Estimated by a model fitted to DFT

Formula & Theory & Remark & Work per unit area to separate the interface into two free surfaces [J/m^2] \\
\hline
Cu(100) [Fm$\bar{3}$m]/Ge$_2$Sb$_2$Te$_5$(0001) [P$\bar{3}$m1] & surrogate r2SCAN+rVV10 & this method failed a lab check: work of separation & 1.18 \\
P4/nmm ZrSiS(001) on Pnnm Zr2Se(010) & surrogate r2SCAN+rVV10 & - & 1.59 \\
P63/mcm Zr5Ge3(10-10) on Pnma LaGaO3(001) & surrogate r2SCAN+rVV10 & this method failed a lab check: work of separation & 3.05 \\
TiN(100) [Fm$\bar{3}$m]/HgIn(01$\bar{1}$2) [R$\bar{3}$m] & surrogate r2SCAN+rVV10 & - & 1.05 \\
LuNbO$_4$(110) [C2/c]/Na$_2$HgO$_2$(001) [I4/mmm] & surrogate r2SCAN+rVV10 & - & 0.9 \\
Pt$_2$Si$_3$(0001) [P6$_3$/mmc]/Ba$_3$Nb$_2$O$_8$(0001) [R$\bar{3}$m] & surrogate r2SCAN+rVV10 & this method failed a lab check: work of separation & 0.47 \\
BaAgP(0001) [P6$_3$/mmc]/CdAs$_2$(100) [I4$_1$22] & surrogate r2SCAN+rVV10 & - & 1.61 \\
TiTc(111) [Pm$\bar{3}$m]/CdSe(0001)A [P6$_3$mc] & surrogate r2SCAN+rVV10 & this method failed a lab check: work of separation & 2.52 \\